# Learned estimates of DFT results

amorphous In54Ag24Zn14Si8 oxide; ML-r²SCAN+rVV10 (remark: a learned potential made the glass); elastic modulus: 89 GPa
ScCaRh₂(221) surface in #221; ML-RPBE; RPBE-calculated hydrogen adsorption energy ΔE_H*: -0.8 eV